VO(PO4) in P21/m / ML-DFT-r2SCAN / electronic part of the relative permittivity at the r²SCAN level: 4.15
Na₂Si₃O₇ in P2₁/m / ML-HSE06, on the structure from r²SCANh / electronic contribution to the relative permittivity at the HSE06 level: 2.30
MnAs2Se4 in I-42m / ML-r²SCAN and PBEsol+U / electronic dielectric constant: 10.2
Mg₄OF₆ in P3 / ML-DFT-r2SCAN / electronic part of the relative permittivity at the r²SCAN level: 2.11
Ag₄TiTe₄ in I4̄2m / ML-DFT-r2SCAN / electronic dielectric constant: 9.5
Cs₉Al₂B₃O₆F₁₂ in Pnnm / ML-DFT-HSE06 / electronic dielectric constant: 2.26
MgNiGeO₄ in Imma / ML-PBEsol+U / electronic dielectric constant: 3.94
Mg₄HgSb₆Se₆S₈ in P1̄ / ML-DFT-HSE06 / electronic dielectric constant: 8.2
Ba₄NaCe₃Sb₇ in I4̄ / ML-r²SCAN+rVV10 and HSE06 / electronic dielectric constant: 13.5
KAl₃CdGe₂As₄ in P1̄ / ML-r²SCAN and r²SCAN+rVV10 / electronic dielectric constant: 10.1
Na6MgS4O8 in F-43m / ML-DFT-HSE06 / electronic dielectric constant: 2.47
Mg₃HgS₄ in Pmn2₁ / ML-DFT-HSE06 / electronic dielectric constant: 4.38
Ag2NiNbS4 in P-42m / ML-r²SCAN+U and HSE06 / electronic dielectric constant: 5.17
KPN₂ in I4̄2d / ML-DFT-r2SCAN / electronic dielectric constant: 3.79
BaScF₅ in P2₁2₁2₁ / ML-DFT-HSE06 / electronic dielectric constant: 2.36
HfZrTi₂Si₂O₁₂ in P312 / ML-r²SCAN and HSE06 / electronic dielectric constant: 4.16